- Hf<sub>2</sub>TaInB<sub>4</sub> (P-6m2): ML-r2SCAN meta-GGA phonon-limited resistivity at 300 K 13.8 μΩ cm